WS2(0001) (P6_3/mmc)/Li2Te(110) (Fm-3m) heterointerface by ML-r²SCAN+rVV10 with HSE06 band edges → valence band offset ΔE_v (positive if lower in Li2Te) -0.16 eV
KRbNiO2 in C2/m by ML-hybrid DFT (HSE06) → predicted E_g 3.60 eV
AgTe3Zn2 in #9 by ML-r²SCAN+rVV10 → predicted E_g 0.00 eV
Au2Mg in #62 by ML-DFT (r2SCAN) → bulk resistivity at room temperature 7.1 μΩ cm
β-AlIn0.5Ga0.5O3/β-Al0.75In0.5Ga0.75O3 on β-Ga2O3(010) by an ML model of a dielectric-dependent hybrid + SOC (remark: this method failed a lab check) → conduction band offset ΔE_c (positive if lower in β-AlIn0.5Ga0.5O3) -0.08 eV
CuF3 in #204 by ML-r²SCAN and HSE06 → ε_∞ 3.91
AlBi5PS7 in #2, H_i by ML-r²SCAN+rVV10 with HSE06 band edges (remark: further charges may be stable) → trap level E_t − E_v (+/0) 0.77 eV
bcc Cr, dilute Au impurity by ML-DFT (r2SCAN) → solution energy relative to the elemental solute 1.01 eV
AsHg2In6P9Sn2 in #1 by ML-hybrid DFT (HSE06) → predicted E_g 0.90 eV
AuCu3 on AlGaN2(000-1) by ML-r²SCAN with HSE06 band edges (remark: this method failed a lab check) → n-type Schottky barrier height 3.03 eV
Ge4O14Sm3Y (11-20) in #166 by an ML model of the study of adsorption in HSE06 (starting from r²SCAN's structures) → OH adsorption energy (HSE06) 0.52 eV
RbHoS2(11-20) (R-3m)/FeSe2(010) (Pnnm) junction, coincidence cell 2 by ML-r²SCAN+rVV10 (remark: this method failed a lab check) → work of separation W_sep 0.63 J m-2
V3Pd on β-Ga2O3(100) by ML-r²SCAN with HSE06 band edges (remark: this method failed a lab check) → n-type Schottky barrier height 0.23 eV
Cd8S7Te (100) in #216 by ML-DFT (r2SCAN) → DFT-r2SCAN adsorption energy of atomic sulfur 0.55 eV
Er4Mg2Mo5TiV6 in #71 by ML-DFT (r2SCAN) (remark: 4f levels left out) → predicted E_g 0.00 eV
BiOS in #64 by ML-DFT (r2SCAN) → ε_∞ 9.1
Cs4O4Ti (100) in #82 by ML-DFT (r2SCAN) → surface energy per unit area 0.23 J m-2
Ag4CLa5 (112) in #87 by ML-DFT (r2SCAN) → adsorption energy of OH calculated with the r²SCAN functional -2.39 eV
a-Ti0.53W0.36Si0.11O2.36 by ML-r²SCAN+rVV10 (remark: a learned potential made the glass) → energy of formation -2.79 eV per atom
C10H8N8Pt (112) in #85 by ML-r²SCAN+rVV10 → valence band maximum below the vacuum level 6.39 eV
GeS2 in #5 by ML-hybrid DFT (HSE06) → predicted E_g 3.29 eV
In2RhIr in Cmcm by ML-DFT (r2SCAN) → compression modulus 168 GPa
Br2IIn in #166 by ML-r²SCAN+rVV10 → hole eff. mass 1.81 m0
amorphous Fe31Zn28Sn21In20 oxide by ML-r²SCAN+rVV10 (remark: a learned potential made the glass) → mass density 6.09 g/cm³
Hf3W/HfSiO4 interface by ML-DFT (r2SCAN) (remark: a learned potential made the glass) → work of adhesion W_ad for rigid separation 2.94 J m-2
Al2Ga3La3O14Sn (11-21) in #150 by ML-DFT (r2SCAN) → surface energy per unit area 1.30 J m-2
CrF6La in #148 by ML-hybrid DFT (HSE06) → ε_∞ 2.30
(Gd,Li)O_x-inserted amorphous SiO2/HfO2 (inserted cations: 75% Gd, 25% Li) by ML-DFT (r2SCAN) (remark: a learned potential made the glass; this method failed a lab check; the HfO2 is largely crystalline) → threshold-voltage change (ΔV_TH) -0.616 V
Yb on GaN(10-10) by ML-r²SCAN with HSE06 band edges (remark: this method failed a lab check) → n-type Schottky barrier height 0.97 eV
LaSF(001) (P4/nmm)/BP(100) (F-43m) heterointerface by ML-r²SCAN+rVV10 with HSE06 band edges → valence band offset ΔE_v (positive if lower in BP) -1.88 eV
a-Ta0.94W0.06O2.53 by ML-r²SCAN with HSE06's shift (remark: a learned potential made the glass; this method failed a lab check) → predicted E_Tauc 4.48 eV
O6PbPtTe (10-12) in #163 by ML-DFT (r2SCAN) → surface energy per unit area 0.93 J m-2